These calculated values have been blurred a little, so none is exact

With approximate HSE, we obtain for P on Si's site next to a vacancy of Si in 4H-SiC in P63mc (remark: P_Si–v_Si can rearrange into a lower defect; v_Si(-4) may not be converged; v_Si can rearrange into a lower defect) an association energy for (P_Si-V_Si)′′′ formed from P_Si• + V_Si′′′′ (> 0 is attractive) of 1.61 eV.
With approximate HSE, we obtain for P_i diffusion in yttrium aluminium garnet in Ia-3d (garnet, charge state -1) (remark: In r2SCAN a form with the displaced host atom further from the guest, or the host further rearranged, lies up to 0.3 eV below the lowest compact form) a migration energy (Em) for three-dimensional transport of 0.56 eV.
Calculations on the F–vacancy pair moving on the O sublattice in tin(II) oxide in P4/nmm (tetragonal, charge state +1) with approximate r²SCAN yield a (0 0 1) in-plane migration barrier of 1.34 eV.
Calculations on a pair made of N on the O site and an O vacancy in zinc monoxide with approximate HSE yield a transition level ε(2+/+) measured down from the CBM of 2.22 eV.
With approximate HSE, we obtain for a pair made of C on the O site and a H interstitial defect in hafnium zirconate in Pc (ordered alloy structure) a transition level ε(3+/+) measured from the VBM of 2.98 eV.
With approximate r²SCAN, we obtain for C_i diffusion in lanthanum sesquioxide in P-3m1 (hexagonal, charge state +4) (remark: The lowest form's or the saddle's largest moves, in the smaller cell and then in HSE06, add up to over 0.8 Å, so HSE06's value is less sure) a (0 0 1) in-plane migration barrier of 1.55 eV.
With approximate HSE, we obtain for a pair made of La on the Al site and an O vacancy in corundum (aluminum(III) oxide) an association energy for neutral defects (> 0 is attractive) of 1.38 eV.
Calculations on a pair made of a Be vacancy and a H interstitial defect in wurtzite beryllium monoxide with approximate HSE yield a transition level ε(+/0) measured from the VBM of 0.71 eV.
Calculations on Hf on In's site next to a vacancy of Ga in InGaZnO4 in P2/m (an ordered alloy) with approximate HSE (remark: Hf_In–v_Ga can rearrange into a lower defect; v_Ga(-2) can rearrange into a lower defect; v_Ga can rearrange into a lower defect) yield an association energy for (Hf_In-V_Ga)′ formed from Hf_In• + V_Ga′′ (> 0 is attractive) of 0.76 eV.
Calculations on a pair made of Sc on the Ga site and the N self-interstitial in gallium mononitride with approximate HSE yield an association energy for (Sc_Ga-N_i)•• formed from Sc_Ga× + N_i•• (> 0 is attractive) of 0.35 eV.
With approximate HSE, we obtain for In on Ga's site next to interstitial Ga in β-Ga2O3 in C2/m an association energy for neutral defects (> 0 is attractive) of 0.28 eV.
With approximate HSE, we obtain for a pair made of Al on the Si site and P on the Si site in sinoite (disilicon dinitride oxide) an association energy for EF at midgap (> 0 is attractive) of 1.13 eV.
With approximate HSE, we obtain for a pair made of Ga on the Zr site and Ta on the Zr site in monoclinic zirconium(IV) oxide in P2_1/c an association energy for (Ga_Zr-Ta_Zr)× formed from Ga_Zr′ + Ta_Zr• (> 0 is attractive) of 0.09 eV.
Calculations on Si on Sn's site in rutile SnO2 in P42/mnm with approximate HSE yield a transition level ε(+/0) measured from the VBM of 0.16 eV.
Calculations on a pair made of Lu on the Hf site and Mg on the Hf site in m-hafnium(IV) oxide with approximate HSE (remark: the host may rearrange around Lu_Hf–Mg_Hf(+1); the host may rearrange around Mg_Hf(+1)) yield an association energy for (Lu_Hf-Mg_Hf)• formed from Lu_Hf× + Mg_Hf• (> 0 is attractive) of 1.02 eV.
Calculations on a pair made of O on the Se site and a Se vacancy in 2H-tungsten(IV) selenide with approximate HSE yield a transition level ε(0/-) measured from the VBM of 1.35 eV.